junction between Hg0.5Mg0.5Se0.75Te0.25 and GaSb on a (001) GaSb substrate by ML-HSE06 + spin-orbit coupling (remark: this method failed a lab check) => barrier height for electrons going from Hg0.5Mg0.5Se0.75Te0.25 to GaSb 0.55 eV